Calculated results with some random noise added

| compound | symmetry | system | theory | remark | result |
|---|---|---|---|---|---|
| wurtzite GaN | - | Be_Ga substitution next to Zn at a Ga site | approximate HSE06 | - | binding energy in the neutral charge state 0.63 eV |
| MgO | Fm-3m | interstitial aluminum diffusion, rock-salt, charge +3 | approximate HSE06 | - | migration barrier (in all three dimensions) 0.91 eV |
| YF3 | - | diffusing B interstitials with charge -1, orthorhombic, unpaired electrons: 2 | approximate r2SCAN | In HSE06 the form with 0 unpaired electrons is 0.13 eV lower, and its own barrier is 1.29 eV | hopping barrier for long-range diffusion (within the (1 0 0) plane) 1.35 eV |
| β-Ga2O3 | - | complex of Be on the Ga sublattice and the N_O substitutional defect at nearest-neighbour separation | approximate HSE06 | Be_Ga–N_O(+6) has rearranged away from the named sites; the host may rearrange around Be_Ga–N_O(+6); Be_Ga–N_O(+6) may not be converged | binding energy associated with Be_Ga(+1) + N_O(+4) + h⁺ → Be_Ga–N_O(+6) 2.37 eV |
| β-Si3N4 | - | C_N-Si_N pair | approximate HSE06 | - | binding energy (positive if they attract) (C_N(-1) + Si_N(+1) → C_N–Si_N(0)) 2.31 eV |
| cubic GaAs | - | Zn substituting for Ga and substitutional Mg on the Ga site side by side | approximate HSE06 | Mg_Ga–Zn_Ga(-1) may not be converged | binding energy at E_F = the valence band's top 0.04 eV |
| bulk 2H-WSe2 | - | N on Se's site next to O on Se's site | approximate HSE06 | - | binding energy (positive if they attract) (Fermi level at the conduction band's bottom) 0.35 eV |
| monoclinic ZrO2 | P21/c | nearest-neighbour pair of Cl substituting for O and Ca on the Zr sublattice | approximate HSE06 | - | binding energy at E_F = mid-gap 0.85 eV |
| α-Al2O3 | - | C_O-Y_Al pair | approximate HSE06 | C_O–Y_Al(+4) may not be converged; the host may rearrange around C_O–Y_Al(+4); C_O(+4) may not be converged | binding energy for C_O(+4) + Y_Al(0) → C_O–Y_Al(+4) 1.27 eV |
| monoclinic HfO2 | P21/c | vacancy of O next to a vacancy of O | approximate HSE06 | at or just beyond a band edge in HSE06 | transition level for -3/-4 relative to the VBM 5.84 eV |
| c-In2O3 | - | F on O's site next to Mo on In's site | approximate HSE06 | - | binding energy at E_F = mid-gap -1.45 eV |
| TiO2 | P42/mnm | F atom at an interstitial site in charge state +1, rutile | approximate HSE06 | At the highest saddle the closed shell isn't the lowest electronic state | rate-limiting migration barrier (along [1 -1 0]) 2.8 eV |
| 4H-SiC | P63mc | Ge_Si substitutional defect next to B at a site normally held by Si | approximate HSE06 | - | 0/-1 thermodynamic level (from VBM) -0.03 eV |
| tungstenite (WS2) | P63/mmc | molybdenum at a tungsten site beside chlorine substituting for sulfur | approximate HSE06 | - | equilibrium binding energy at the conduction band's bottom 0.54 eV |
| wurtzite AlN | - | single H interstitial adjacent to Zr at a site normally held by Al | approximate HSE06 | - | binding energy (positive if they attract) (Zr_Al(0) + H_i(-1) → Zr_Al–H_i(-1)) 1.01 eV |
| hexagonal La2O3 | - | Mg on La moving with a neighbouring V_La in charge state -4 | approximate r2SCAN | The guest and the vacancy have formal charges of one sign, so they may repel, and be kept together only by the definition | kinetic barrier to long-range diffusion (within the (0 0 1) plane) 1.08 eV |